Neural-network predictions for possibly hypothetical materials (not calculations)

Compound, Space group, System, Theory, Result
RhTaO4, I41md, (100) surface, ML-r2SCAN, adsorption energy of NH2 by r2SCAN -1.1 eV
(30-1)-oriented monoclinic Be₂Ge₂AsN₃ surface, #5, -, ML-r2SCAN, adsorption energy of S by r2SCAN -0.9 eV
FeGa5Se8, F-43m, (110) surface, ML-r2SCAN, adsorption energy of O by r2SCAN 0.7 eV
(001)-oriented tetragonal Si₄BIr surface, #141, -, "ML-BEEF-vdW, on RPBE's structures", adsorption energy of OH by BEEF-vdW -0.9 eV
Hf9Cr4P, P63/mmc, (10-10) surface, ML-r2SCAN, adsorption energy of H by r2SCAN -1.3 eV
(40-41)-oriented rhombohedral CoNi₇SbPt₂ surface, #148, -, ML-r2SCAN, adsorption energy of S by r2SCAN -2.0 eV
(103)-oriented tetragonal Y₄GeS₃ surface, #139, -, ML-r2SCAN, adsorption energy of CO by r2SCAN -0.9 eV
(001)-oriented tetragonal ScAlTeSe surface, #123, -, "ML-BEEF-vdW, on RPBE's structures", adsorption energy of O by BEEF-vdW -1.0 eV
HfScB4, P6/mmm, (10-12) surface, ML-RPBE, adsorption energy of N by RPBE -1.5 eV
Ba6Ta5O20(GdO4), P-1, (001) surface, an ML model of the study of adsorption in HSE06 (starting from r2SCAN's structures), adsorption energy of H by HSE06 -0.3 eV
(11-20)-oriented rhombohedral LaTi₆Se₈ surface, #148, -, an ML model of the study of adsorption in HSE06 (starting from r2SCAN's structures), adsorption energy of H2O by HSE06 -1.1 eV
(111)-oriented orthorhombic Cr₃CoSe₈ surface, #51, -, an ML model of the study of adsorption in HSE06 (starting from r2SCAN's structures), adsorption energy of H by HSE06 -0.3 eV
(0001)-oriented rhombohedral Sr₂ZnCu surface, #160, -, ML-RPBE, adsorption energy of N by RPBE -0.3 eV
(001)-oriented orthorhombic Sn₂IrS₆ surface, #51, -, an ML model of the study of adsorption in HSE06+D4 (starting from r2SCAN+rVV10's structures), adsorption energy of S by HSE06+D4 1.0 eV
(111)-oriented cubic Ge₂NiZn surface, #216, -, ML-RPBE, adsorption energy of N by RPBE 1.0 eV
Cu2EuSnTe4, I-42m, (001) surface, ML-RPBE, adsorption energy of H by RPBE 0.7 eV